Machine-learned estimates follow: all values approximate what the named method would give, and none is a calculation or measurement. Some random noise has been added.

ML-DFT-HSE06 puts the binding energy of the complex (neutral pair from neutral constituents, energy cost of separating the pair) for Be on Al's site next to interstitial Zn in α-Al2O3 (R-3c) at 7.7 eV.
We report the ML-DFT-r2SCAN impurity-modified work of separation for the Au(001)/baddeleyite-type HfO2(-111) boundary decorated with carbon at an areal density of 6.9 nm^-2 (remark: not checked against measurements) as 0.3 J m-2.
Property: segregation energy (dopant energy at the best interface site minus that inside the semiconductor); system: interstitial zinc sitting between the Y3Si5 film and the SiGe(001) surface (remark: an idealized interface); ML-DFT-r2SCAN value: -2.17 eV.
In this work, the relaxed work of adhesion for the Pd(111)/Si2N2O(110) stack with 9.9 magnesium atoms per square nanometre between the layers (remark: this method failed its lab check) at the ML-r²SCAN+rVV10 level is 2.27 J m-2.
In this work, the interface segregation energy (referenced to the dopant inside the semiconductor, negative if the best interface site attracts it) for HfSn on Ge(001) with one silver atom in an interstitial position at the interface (remark: an idealized interface) at the ML-DFT-r2SCAN level is about -2.2 eV.
Going by ML-DFT-HSE06, the binding energy (positive if they attract) (between neutral defects) for Te_N-Nb_i in wurtzite AlN should be about 0.6 eV.
As for MoTe2 monolayer containing an extra tantalum atom on the monolayer and an extra zirconium atom on the monolayer as nearest neighbours (remark: all defects neutral), the defect-defect binding energy with ML-DFT-HSE06 comes out at 2.02 eV.
Note that the ML-DFT-r2SCAN dopant segregation energy (positive if the dopant prefers the semiconductor interior to every interface site) for aluminum at an interstitial site in the interfacial region of LaSi2/SiGe(110) (remark: an idealized interface) is -3.3 eV.
In ML-DFT-r2SCAN, the work of separation (relaxed separated slabs minus the joined interface, per unit area, with the impurity on its preferred side) associated with a layer of Cu(111) on a substrate of NaTaO3(010) with fluorine at 0.47 monolayer coverage sandwiched between them (remark: not checked against measurements) is about 0.5 J m-2.
